# A fitted model's guesses for materials that may not exist

crystal; space group; system; functional; remark; result
CeV4Te12; P4/nbm; -; ML-DFT (r2SCAN); -; E_f -0.55 eV/atom
monolayer molybdenum disulfide contacted by yttrium(0001); -; -; ML-r2SCAN+rVV10; -; unrelaxed work of separation W_sep 2.11 J m⁻²
Li2AsF7; C2/c; -; ML-DFT (r2SCAN); without LO-TO splitting; highest optical phonon frequency at Γ 753 cm^-1
Ni₅PdAl₂; P4/mmm; -; ML-DFT (r2SCAN); -; B_0 196 GPa
NdCu₄Ag; F4̄3m; (331) slab; ML-DFT (r2SCAN); -; E_vac − E_F 3.73 eV
monolayer palladium diselenide contacted by niobium nitride (100); -; -; ML-r2SCAN+rVV10 with HSE06 band edges; this method failed a lab check; Schottky barrier to the conduction band 0.85 eV
LaNi₄B; P6/mmm; -; ML-DFT (r2SCAN); -; Drude plasma frequency 3.29 eV
Zn₄Rh₃Au; I4/mmm; (100) slab; ML-DFT (r2SCAN); -; E_vac − E_F 4.75 eV
sillenite-type Bi₁₂VO₂₀; -; neutral v_O center, O-rich limit; ML-r2SCAN+U; -; ΔE_f 2.86 eV
MgSnN₂; I4̄2d; (102) slab; ML-r2SCAN+rVV10; -; specific surface energy 2.10 J m⁻²
Se₀.₅₄Si₀.₂₄Ga₀.₁₃Ge₀.₀₉ glass; -; -; ML-r2SCAN+D3; a learned potential made the glass; estimated gap without tail states 1.86 eV
Sr₂UNpS₆; P2₁/c; (011) slab; ML-DFT (r2SCAN); -; E_vac − E_VBM 4.26 eV
Ni alloyed with C (T = 550 K); -; -; ML-DFT (r2SCAN); -; free energy of grain boundary segregation -0.82 eV
As2S3; P-1; I on S's site; ML-r2SCAN+rVV10 with HSE06 band edges; further charges may be stable; (+1/0) defect level above the top of the valence band 1.28 eV
Mn₃Zn₁₀C₃Br₃₂; P4̄m2; temperature: 300; ML-r2SCAN+rVV10; -; isotope-pure κ_ph at T = 300 K, averaged over directions (BTE, r2SCAN) 0.44 W/(m·K)
La0.5Bi0.5Al0.75Sc0.25O3/LaGaO3 on La0.5Bi0.5Ga0.75In0.25O3(001); -; -; an ML model of a dielectric-dependent hybrid+SOC; this method failed a lab check; conduction band offset of LaGaO₃ with respect to La₀.₅Bi₀.₅Al₀.₇₅Sc₀.₂₅O₃ 1.11 eV